Estimates from a network trained on simulations for real and hypothetical materials (not calculations)

We ran ML-r2SCAN meta-GGA on Al0.5Ti0.36Si0.14Ox glass (remark: a learned potential made the glass) and found that its predicted gap with tail states is 3.06 eV.

We ran ML-r2SCAN meta-GGA on amorphous Si74Mg19Sc7 oxynitride with 11% N (remark: a learned potential made the glass) and found that its predicted gap with tail states is 3.70 eV.

We ran ML-r2SCAN meta-GGA on SiMgSrOx glass (Si:Mg:Sr = 81:17:2) (remark: a learned potential made the glass) and found that its predicted gap with tail states is 4.55 eV.

We ran ML-r2SCAN meta-GGA on amorphous Si84La16 oxynitride with 5% N (remark: a learned potential made the glass) and found that its predicted gap with tail states is 3.95 eV.

When amorphous Al60Sc29Si11 oxide is calculated with ML-r2SCAN meta-GGA (remark: a learned potential made the glass), the predicted gap with tail states is 4.23 eV.

When germanium titanium oxynitride glass (Ge0.93Ti0.07O1.31N0.46) is calculated with ML-r2SCAN meta-GGA (remark: a learned potential made the glass), the predicted gap with tail states is 2.45 eV.

When aluminum lanthanum magnesium titanium oxynitride glass (Al0.45La0.31Mg0.14Ti0.1O0.884N0.397) is calculated with ML-r2SCAN meta-GGA (remark: a learned potential made the glass), the predicted gap with tail states is 2.66 eV.

When silicon lanthanum oxynitride glass (Si0.54La0.46O1.541N0.152) is calculated with ML-r2SCAN meta-GGA (remark: a learned potential made the glass), the predicted gap with tail states is 3.88 eV.

We ran ML-r2SCAN meta-GGA on Y0.38Si0.27Ta0.23Al0.12Ox glass (remark: a learned potential made the glass) and found that its predicted gap with tail states is 4.13 eV.

When SiScOx glass (Si:Sc = 96:4) is calculated with ML-r2SCAN meta-GGA (remark: a learned potential made the glass), the predicted gap with tail states is 5.15 eV.

When SiLaOx glass (Si:La = 86:14) is calculated with ML-r2SCAN meta-GGA (remark: a learned potential made the glass), the predicted gap with tail states is 4.60 eV.

When Te–S glass (43 at.% Te and 57 at.% S) is calculated with ML-r2SCAN+D3 (remark: a learned potential made the glass), the predicted gap without tail states is 1.11 eV.